Surrogate-model predictions

1. monoclinic ZrO2 [P21/c], Al on the Zr sublattice and the C_i defect side by side: ML-predicted HSE06 (remark: shallow levels aren't counted) thermodynamic +3/+1 level above the valence band 3.02 eV
2. InGaZnO4 [P2/m], substitutional Li on the In sublattice next to Lu in place of one Zn atom, an ordered alloy: ML-HSE06 (remark: shallow levels aren't counted) transition level above valence band (+1/0) 0.46 eV
3. HfZrO4 [Pc], P atom occupying a Zr site next to Ta replacing a Zr atom, an ordered alloy: ML-HSE06 (remark: shallow levels aren't counted) 0/-2 thermodynamic level (from VBM) 4.81 eV
4. rock-salt MgO, one Y atom in place of a host Mg atom and the Li_Mg substitutional defect on neighbouring sites: surrogate HSE06 (remark: shallow levels aren't counted) energy of the +1/0 transition above the valence band top 0.05 eV
5. 4H-SiC, substitutional B on the Si sublattice next to a F_i interstitial: ML-estimated HSE06 (remark: shallow levels aren't counted) transition level for 0/-2 relative to the VBM 2.16 eV
6. wurtzite ZnO [P63mc], substitutional Ag on the Zn site immediately neighbouring an extra F atom between lattice sites: surrogate HSE06 (remark: shallow levels aren't counted) 0/-1 level, VBM-referenced 0.8 eV
7. sinoite (Si2N2O), S_N-V_O pair: ML-predicted HSE06 (remark: shallow levels aren't counted) 0/-1 level relative to the VBM 4.67 eV
8. bulk 2H-WS2, F on S's site next to interstitial Cu: ML-HSE06 (remark: shallow levels aren't counted) (+1/0) level measured from the valence band maximum 0.44 eV
9. theta-Al2O3 [C2/m], As_Al substitution paired with an Al_i interstitial: surrogate HSE06 (remark: shallow levels aren't counted) ε(+1/0) − E_V 5.38 eV
10. wurtzite AlN [P63mc], Ga on Al's site next to P on N's site: estimated HSE06 (remark: shallow levels aren't counted) +2/+1 ionization level above the VBM 0.59 eV
11. zinc-blende GaP, S on P's site next to interstitial O: estimated HSE06 (remark: shallow levels aren't counted) +1/-1 level, VBM-referenced 2.24 eV
12. cubic GaAs, single Sb atom replacing Ga next to a single F atom replacing As: surrogate HSE06 (remark: shallow levels aren't counted) position of the +2/0 level above the VBM 0.65 eV
13. beta-Ga2O3, complex of Na on the Ga site and a Na atom at an interstitial site: ML-estimated HSE06 (remark: shallow levels aren't counted) 0/-1 ionization level above the VBM 0.96 eV
14. tetragonal rutile SnO2, Cd on Sn's site next to Mg on Sn's site: estimated HSE06 (remark: shallow levels aren't counted) -3/-4 ionization level above the VBM 2.61 eV
15. cubic Sc2O3 [Ia-3], nearest-neighbour pair of the H interstitial and substitutional C on the O site: surrogate HSE06 (remark: shallow levels aren't counted) position of the -1/-3 level above the VBM 5.22 eV
16. monoclinic HfO2, Sn_Hf-Mn_i complex: estimated HSE06 (remark: shallow levels aren't counted) ε(+5/+4) above the valence band maximum 0.63 eV
17. C [Fd-3m], 1NN complex of the B-on-C substitution with the Pt-on-C substitution: ML-predicted HSE06 (remark: shallow levels aren't counted) energy of the +1/0 transition above the valence band top 1.53 eV
18. zinc-blende AlAs, Ba_Al-V_Al complex: estimated HSE06 (remark: shallow levels aren't counted) thermodynamic 0/-1 level above the valence band 1.04 eV
19. cubic InP [F-43m], Re occupying one In site directly beside substitutional N on the P site: estimated HSE06 (remark: shallow levels aren't counted) thermodynamic +1/0 level above the valence band 0.95 eV
20. cubic Y2O3, Si_Y substitutional defect in the first coordination shell of a single Ti atom replacing Y: surrogate HSE06 (remark: shallow levels aren't counted) E(0/-1) − E_VBM 4.69 eV
21. zinc-blende ZnTe, first-neighbour pair formed by substitutional Ag on the Zn site and one Mg atom in place of a host Zn atom: ML-predicted HSE06 (remark: shallow levels aren't counted) (0/-1) level measured from the valence band maximum 0.26 eV
22. silicon, interstitial Mn next to interstitial Mn: ML-estimated HSE06 (remark: shallow levels aren't counted) E(+1/0) − E_VBM 0.87 eV
23. rutile (TiO2), one Fe atom in place of a host Ti atom adjacent to interstitial Na: ML-estimated HSE06 (remark: shallow levels aren't counted) thermodynamic charge transition level (+1/0) from the valence band 0.96 eV
24. hexagonal La2O3, one Mn atom in place of a host La atom paired with a single H interstitial at nearest-neighbour distance: estimated HSE06 (remark: shallow levels aren't counted) thermodynamic charge transition level (-3/-4) from the valence band 5.27 eV